Surrogate-model predictions

cubic Sc₂O₃ (110) grown on SiO₂ (100) (P4₁2₁2) by ML-predicted r2SCAN+rVV10 => work of separation per unit area 2.64 J/m^2
face-centered cubic Ni (111) grown on trigonal CaMg₂As₂ (101̄1) by ML-predicted r2SCAN+rVV10 (remark: this method failed a lab check: work of separation) => work of separation per unit area 1.53 J/m^2
monoclinic Ni₃Sn₄ (001) grown on cubic PbTe (110) by ML-predicted r2SCAN+rVV10 (remark: this method failed a lab check: work of separation) => work of separation per unit area 0.9 J/m^2
cubic ScPt (110) grown on cubic Ba₂MgWO₆ (110) by ML-predicted r2SCAN+rVV10 (remark: this method failed a lab check: work of separation) => work of separation per unit area 1.61 J/m^2
Fm-3m Pd(110) on Pm-3m SrMg(100) by ML-predicted r2SCAN+rVV10 => work of separation per unit area 3.85 J/m^2
orthorhombic HfSi (110) grown on tetragonal Mo₂B (001) by ML-predicted r2SCAN+rVV10 => work of separation per unit area 3.86 J/m^2
P-62m TaN(10-10) on P42/nmc HfO2(001) by ML-predicted r2SCAN+rVV10 (remark: this method failed a lab check: work of separation) => work of separation per unit area 2.6 J/m^2
rhombohedral CdCN₂ (112̄0) grown on orthorhombic CaZrO₃ (001) by ML-predicted r2SCAN+rVV10 => work of separation per unit area 1.26 J/m^2